Rough figures, taken from calculations and perturbed at random

monoclinic HfZrO4 (hafnium zirconium oxide) (Pc), Ta–F defect pair (Ta_Hf–F_O), compositionally ordered alloy; approximate HSE; transition level below conduction band (+1/-2): 1.03 eV
alpha-Al2O3, F–Cl defect pair (F_O–Cl_O); approximate HSE; binding energy (positive if they attract) (Cl_O(+1) + F_O(-1) → Cl_O–F_O(0)): 1.04 eV
h-BN, H–Mg defect pair (H_i–Mg_B); approximate HSE; transition level above valence band (0/-2): 4.76 eV
alpha-quartz SiO2 (P3221), C on O's site next to Ga on Si's site; approximate HSE (remark: C_O–Ga_Si can rearrange into a lower defect); binding energy (positive if they attract) (C_O(+1) + Ga_Si(-1) → C_O–Ga_Si(0)): 2.43 eV